# Machine-learning estimates for real and hypothetical materials (not simulated directly)

* monolayer MoSe2 on a Cu(110) electrode: ML-r2SCAN+rVV10 work of separation without relaxation 1.0 J/m²
* monolayer WSe2 on a CoSi2(111) electrode: ML-r2SCAN+rVV10 work of separation without relaxation 0.4 J/m²
* monolayer MoSi2N4 on a TiN(100) electrode: ML-r2SCAN+rVV10 work of separation without relaxation 0.5 J/m²
* monolayer MoS2 on Rh(111): ML-r2SCAN+rVV10 work of separation without relaxation 1.7 J/m²
* monolayer α-In2Se3 (octahedral In down) on Cu(110): ML-r2SCAN+rVV10 work of separation without relaxation 1.4 J/m²
* monolayer HfSe2 on a Ta(110) electrode: ML-r2SCAN+rVV10 work of separation without relaxation 1.9 J/m²
* monolayer GaTe on a NbC(100) electrode: ML-r2SCAN+rVV10 work of separation without relaxation 0.5 J/m²
* monolayer BiOI on a NbN(100) electrode: ML-r2SCAN+rVV10 work of separation without relaxation 0.7 J/m²
* monolayer BiOI on a TaS2 electrode: ML-r2SCAN+rVV10 work of separation without relaxation 0.2 J/m²
* monolayer MoSe2 on a VSe2 electrode: ML-r2SCAN+rVV10 work of separation without relaxation 0.3 J/m²
* monolayer SnSe2 on TaSe2: ML-r2SCAN+rVV10 work of separation without relaxation 0.2 J/m²
* monolayer BiOCl on a NiSi2(110) electrode: ML-r2SCAN+rVV10 work of separation without relaxation 0.3 J/m²
* monolayer GaS on a WSi2(110) electrode: ML-r2SCAN+rVV10 work of separation without relaxation 0.6 J/m²
* monolayer GaSe on a Ta(111) electrode: ML-r2SCAN+rVV10 work of separation without relaxation 5.3 J/m²
* monolayer Bi2Te3 on an Ag(110) electrode: ML-r2SCAN+rVV10 work of separation without relaxation 0.8 J/m²
* monolayer SnO on a V(110) electrode: ML-r2SCAN+rVV10 work of separation without relaxation 1.8 J/m²
* monolayer TiS3 on an Al(100) electrode: ML-r2SCAN+rVV10 work of separation without relaxation 2.4 J/m²
* monolayer arsenene on a HfTe2 electrode: ML-r2SCAN+rVV10 work of separation without relaxation 0.2 J/m²
* monolayer MoSi2N4 on a TaN(100) electrode: ML-r2SCAN+rVV10 work of separation without relaxation 0.9 J/m²
* monolayer arsenene on a NbN(100) electrode: ML-r2SCAN+rVV10 work of separation without relaxation 1.4 J/m²
* monolayer BiOCl on Ni(110): ML-r2SCAN+rVV10 work of separation without relaxation 0.8 J/m²
* monolayer TiS3 on NiAl(110): ML-r2SCAN+rVV10 work of separation without relaxation 1.1 J/m²
* monolayer GaSe on W(110): ML-r2SCAN+rVV10 work of separation without relaxation 1.8 J/m²
* monolayer InSe on a Mo(110) electrode: ML-r2SCAN+rVV10 work of separation without relaxation 4.1 J/m²